# Values estimated by a neural network (not first-principles results)

the KNb₀.₂₅Sb₀.₇₅O₃/BaZr₀.₅Sn₀.₅O₃ interface on a (001) YGa₀.₂₅Lu₀.₇₅O₃ substrate was studied in an ML model of a dielectric-dependent hybrid + spin-orbit coupling (remark: this method failed a lab check), where its valence-band edge of KNb₀.₂₅Sb₀.₇₅O₃ above that of BaZr₀.₅Sn₀.₅O₃ equals -0.1 eV.